# Learned estimates of DFT results for real and hypothetical materials (not simulated directly)

MgPd on SiGe(001)
functional: ML-r²SCAN
specific interfacial energy: 0.54 J/m^2

HfGe$_{2}$ deposited on 3C-SiC (001)
functional: ML-r²SCAN
specific interfacial energy: 1.85 J/m^2

TiIr$_{3}$ deposited on GaAs (001)
functional: ML-r²SCAN
specific interfacial energy: 0.85 J/m^2

Mo2N on InAlP2(001)
functional: ML-r²SCAN
specific interfacial energy: 0.86 J/m^2

Au$_{3}$In deposited on GaN (0001)
functional: ML-r²SCAN
specific interfacial energy: 1.03 J/m^2

YAg deposited on BAs (001)
functional: ML-r²SCAN
specific interfacial energy: -0.85 J/m^2

VIr$_{3}$ deposited on Si (111)
functional: ML-r²SCAN
specific interfacial energy: -0.24 J/m^2

WNi$_{4}$ deposited on Si (110)
functional: ML-r²SCAN
specific interfacial energy: -0.56 J/m^2

CoAl deposited on InGaAs$_{2}$ (110)
functional: ML-r²SCAN
specific interfacial energy: 1.41 J/m^2

PtIn$_{2}$ deposited on SiGe (110)
functional: ML-r²SCAN
specific interfacial energy: 0.83 J/m^2

Ni$_{2}$In$_{3}$ deposited on c-BN (001)
functional: ML-r²SCAN
specific interfacial energy: 4.97 J/m^2

Au on CdZnTe2(001)
functional: ML-r²SCAN
specific interfacial energy: 0.62 J/m^2